According to ML-r²SCAN+rVV10, Mg2Ag4Se3S3 in No. 84 has an elastic stiffness C66 of 14.2 GPa.

At the ML-r2SCAN level, La2MgNi3Sb4 in P-4m2 shows an elastic stiffness C66 of 39.2 GPa.

At the ML-r2SCAN level, Bi3NbO7 in C2221 shows an elastic stiffness C66 of 58.1 GPa.

At the ML-r2SCAN level, ZrV2CP in No. 63 shows an elastic stiffness C66 of 142.5 GPa.